Source of all values: a machine-learned model estimating the named method's output, not calculations or measurements. Some random noise has been added.

Applied to the Ag (001)-on-Pd₂Si (11-21) (Fe2P type) interface carrying F at 8.5 atoms per nm² (remark: not checked against measurements), estimated r2SCAN meta-GGA gives the film-substrate work of separation (including relaxation, with the impurity remaining on the surface where it is more stable) as 0.3 J/m².
Q: What is the estimated r2SCAN meta-GGA work of separation for the Sb (0001)/CoSi₂ (110) (fluorite type) interface after the addition of H impurities at 4.2e14 cm⁻² (remark: not checked against measurements)? A: about 0.7 J/m².
[estimated r2SCAN meta-GGA] The segregation energy per dopant atom for a single Cl interstitial sitting between the HfRh₃ film and the Si (110) surface (remark: an idealized interface) is -3.13 eV.
The estimated r2SCAN meta-GGA result for the segregation energy per atom (most stable interface position minus a position inside the semiconductor) of one Sc atom in an interstitial position at an interface site in the Hf (hcp)/Si (001) stack (remark: an idealized interface) is -2.21 eV.
As for a cluster of four Ge substituted next to a vacancy in Si-I after capturing the Au_i defect (remark: all defects neutral), the incremental interstitial binding energy with estimated HSE06 hybrid DFT comes out at about 5.2 eV.
We report the estimated HSE06 hybrid DFT binding energy E_b for neutral pair from neutral constituents (positive if bound) for Mo at an interstitial site neighboring a lattice vacancy (Moᵢ–v_Si) in Si as 2.73 eV.
